Surrogate-model predictions

Task: estimate the surrogate r²SCAN+rVV10 result for hexagonal WC(10-10)/orthorhombic FeAl6(001).
Answer: work of separation (WoS) 3.5 J/m2